{"formula": "EuCd₂P₂", "sg": "P3̄m1", "xc": "ML-r²SCAN", "ionic permittivity": 8.9}
{"formula": "Pr4Mn3Si3Pd2O20", "sg": "P1", "xc": "ML-r²SCAN", "ionic permittivity": 9.7}
{"formula": "Cs₃TlO₃", "sg": "P2₁/c", "xc": "ML-r²SCAN", "ionic permittivity": 7.9}
{"formula": "rubidium germanium trichloride (RbGeCl₃)", "sg": "R3m", "xc": "ML-r2SCAN and r2SCAN+rVV10", "ionic permittivity": 8.3}
{"formula": "Ba2ZnGe2OS6", "sg": "P-421m", "xc": "ML-r²SCAN", "ionic permittivity": 3.96}
{"formula": "BaAu₂PSe₃S", "sg": "P1", "xc": "ML-r2SCAN and r2SCAN+rVV10", "ionic permittivity": 5.3}
{"formula": "thallium(I) metavanadate (TlVO₃)", "sg": "R3̄", "xc": "ML-r2SCAN and r2SCAN+rVV10", "ionic permittivity": 18.8}
{"formula": "Ga7AlP8", "sg": "F-43m", "xc": "ML-r2SCAN and r2SCAN+rVV10", "ionic permittivity": 1.88}
{"formula": "antimony(III) bromide (SbBr₃)", "sg": "R3̄", "xc": "ML-r2SCAN+U+rVV10 and HSE06", "ionic permittivity": 9.4}
{"formula": "Sr2HfSnO6", "sg": "Fm-3m", "xc": "ML-r²SCAN", "ionic permittivity": 25.4}
{"formula": "Zn₂Sc₂O₅", "sg": "P6₃/mmc", "xc": "ML-r²SCAN", "ionic permittivity": 11.6}
{"formula": "Y3Hf4S2O10", "sg": "P1", "xc": "ML-r2SCAN and PBEsol+U", "ionic permittivity": 14.1}
{"formula": "LaNiBi", "sg": "F4̄3m", "xc": "ML-r²SCAN", "ionic permittivity": 3.35}
{"formula": "Ca₂ScUO₆", "sg": "P2₁/c", "xc": "ML-r2SCAN and HSE06", "ionic permittivity": 17.6}
{"formula": "SrCa₂La₆Pt₃O₁₅", "sg": "P1̄", "xc": "ML-r²SCAN", "ionic permittivity": 16.3}
{"formula": "Co2(SeO3)Cl2", "sg": "P1", "xc": "ML-r2SCAN+U and HSE06", "ionic permittivity": 3.50}